Machine-learning estimates, not calculations

tetragonal Nb₅Te₄(110)/α-Co₂Si(100) interface by surrogate r²SCAN+rVV10 => work of separation 2.68 J m-2
CsCl-type TiTc(100)/tetragonal Ba₂Nb₅O₉(001) interface by surrogate r²SCAN+rVV10 => work of separation 2.32 J m-2
P21212 Pd7Se4(100) on Fm-3m HfC(100) by surrogate r²SCAN+rVV10 => work of separation 2.29 J m-2
Im-3m Mo(110) on P63/mmc LiO(11-20) by surrogate r²SCAN+rVV10 (remark: this method failed a lab check: work of separation) => work of separation 5.25 J m-2
hexagonal PbI₂(0001)/hexagonal Sc₂O₂S(0001) interface by surrogate r²SCAN+rVV10 => work of separation 0.22 J m-2
orthorhombic ZrTe₅(010)/tetragonal Ca₄As₂O(101) interface by surrogate r²SCAN+rVV10 (remark: this method failed a lab check: work of separation) => work of separation 0.59 J m-2
tetragonal Cu₂CdSiTe₄(103)/hexagonal GaN(10-10) interface by surrogate r²SCAN+rVV10 => work of separation 1.02 J m-2
Fm-3m NbC(100) on I-42d AgAlS2(103) by surrogate r²SCAN+rVV10 (remark: this method failed a lab check: work of separation) => work of separation 0.97 J m-2
P63/mmc Pt2Si3(0001) on Cmc21 MoP2(111) by surrogate r²SCAN+rVV10 => work of separation 2.38 J m-2
face-centered cubic Rh(111)/TiSi₂(021) [Cmcm] interface by surrogate r²SCAN+rVV10 => work of separation 4.58 J m-2
Cu(001) on Ta₂C(01−12) by surrogate r²SCAN+rVV10 (remark: this method has passed no lab check, and failed one on pairs that react) => work of separation 3.5 J m-2
P42/mnm SnO2(101) on Cmc21 Mg2PN3(100) by surrogate r²SCAN+rVV10 => work of separation 2.43 J m-2